To the reader: each result here is what a machine-learned model estimates the named functional would give, not a calculation or measurement. Some random noise has been added.

As for Cu on B's site next to H on N's site in h-BN (P63/mmc), the binding energy of the complex (positive means attraction) for neutral defects with surrogate HSE06 hybrid DFT comes out at 5.7 eV.
The short answer is that the surrogate HSE06 hybrid DFT binding energy of the added interstitial for α-Ge containing interstitial F attached to the In2V cluster (remark: all defects neutral) is 2.1 eV.
Property: work of separation after relaxation; system: N-terminated Ti3AlN (001) coated with Pb (001), with 12.6 atoms/nm² of Cl at the boundary (remark: this method has passed no lab check, and failed one on pairs that react); surrogate r2SCAN+rVV10 value: 0.9 J/m².
The entry for the NbGe2/Si (111) interface with one In atom in place of a host Si atom (remark: an idealized interface) records the surrogate r2SCAN meta-GGA interface segregation energy (referenced to the dopant inside the semiconductor, negative if the best interface site attracts it) as -1.40 eV.
Density functional theory with surrogate HSE06 hybrid DFT puts the complex binding energy (energy cost of separating the pair) for neutral pair from neutral constituents for Au on Al's site next to P on As's site in zinc-blende AlAs (F-43m) at about 0.3 eV.
The table lists the surrogate HSE06 hybrid DFT binding energy (positive if they attract) (between neutral defects) for B on Ge's site next to interstitial Zn in alpha-quartz GeO2 (P3121) as 5.1 eV.
With exchange and correlation described by surrogate HSE06 hybrid DFT, the pairing energy (positive = bound) for neutral pair from neutral constituents for a zirconium–cobalt defect pair (Zr$_{La}$–Co$_{i}$) in hexagonal lanthanum oxide is 1.4 eV.
The surrogate r2SCAN meta-GGA data give the relaxed work of adhesion for a layer of Ir (111) on a substrate of Ru-terminated RuSi (111) with Cl at 0.14 monolayer coverage sandwiched between them (remark: not checked against measurements) as 1.8 J/m².
Property: total cluster binding energy; system: the BeSn3V cluster in Si-I (remark: all defects neutral); surrogate HSE06 hybrid DFT value: 4.0 eV.
Going by surrogate HSE06 hybrid DFT, the complex binding energy (isolated defects minus complex) for neutral pair from neutral constituents for a Cd_Sn-N_i pair in rutile SnO2 should be about 2.4 eV.
The table lists the surrogate HSE06 hybrid DFT neutral binding energy (referenced to the two isolated neutral defects, positive if pairing is favoured) for H at a site normally held by S with a single Mn atom replacing W as its nearest neighbour in ML WS2 as 1.68 eV.
The surrogate r2SCAN+rVV10 relaxed work of separation (cost per unit area of detaching the film, with the impurity on the more favourable face) for Co (0001) on AlN (10-10) with a sheet density of 6.5e14 C atoms per cm² trapped beneath the film (remark: this method failed its lab check) is about 2.96 J/m².
Modelling Ca on La's site next to Ge on La's site in rhombohedral LaAlO3 (R-3c) with surrogate HSE06 hybrid DFT, one finds that the association energy (energy cost of separating the pair) for neutral pair from neutral constituents is about 3.40 eV.
